At the ML-r2SCAN+rVV10 level, Li$_2$CaYbP$_2$ (lithium calcium ytterbium phosphide) (space group P-4m2) shows a gap to the next-higher conduction band of 0.4 eV.

At the ML-r²SCAN level, HfNa$_2$OS$_2$ (space group P2$_1$/c) shows a gap to the next-higher conduction band of 0.0 eV.

At the ML-r2SCAN+rVV10 level, K$_2$Bi$_2$SnS$_6$ (potassium bismuth tin sulfide) (space group C2/m) shows a gap to the next-higher conduction band of 0.8 eV.

At the ML-r2SCAN+rVV10 level, C$_{11}$H$_9$NO$_2$Se (space group P-1) shows a gap to the next-higher conduction band of 0.1 eV.

At the ML-r2SCAN+rVV10 level, NaYSn$_2$Cl$_8$ (sodium yttrium tin chloride) (space group P2/m) shows a gap to the next-higher conduction band of 0.3 eV.

At the ML-r2SCAN+rVV10 level, Cl$_2$Cu$_2$ITl (space group P2$_1$/m) shows a gap to the next-higher conduction band of 0.5 eV.

At the ML-r²SCAN level, BaNiMo$_2$O$_8$ (barium nickel molybdenum oxide) (space group I-4m2) shows a gap to the next-higher conduction band of 0.2 eV.

According to ML-r²SCAN, K2Ge(BrO3)6 (space group R-3) has a gap to the next-higher conduction band of 0.2 eV.

At the ML-r²SCAN level, As$_2$O$_{12}$SZr$_2$ (space group Cc) shows a gap to the next-higher conduction band of 0.0 eV.

At the ML-r²SCAN level, Tl$_3$MgHg$_2$F$_9$ (thallium magnesium mercury fluoride) (space group P-3m1) shows a gap to the next-higher conduction band of 0.8 eV.

At the ML-r²SCAN level, CdBeSe$_2$ (cadmium beryllium selenide) (space group I-42d) shows a gap to the next-higher conduction band of 0.8 eV.

At the ML-r²SCAN level, BaCu2O4 (space group P4/mnc) shows a gap to the next-higher conduction band of 0.0 eV.

According to ML-r²SCAN, ordered Ba$_3$Sr$_{2.5}$Ca$_{1.5}$RuO$_{11}$ (space group C222$_1$) has a gap to the next-higher conduction band of 0.0 eV.

At the ML-r2SCAN+rVV10 level, Ba$_3$Fe$_2$As$_4$ (barium iron arsenide) (space group C2/c) shows a gap to the next-higher conduction band of 0.1 eV.

According to ML-r²SCAN, As$_2$H$_2$NaO$_8$Sc (space group Cc) has a gap to the next-higher conduction band of 0.6 eV.

At the ML-r2SCAN+rVV10 level, Cs$_2$RuO$_3$ (cesium ruthenium oxide) (space group P-62c) shows a gap to the next-higher conduction band of 0.0 eV.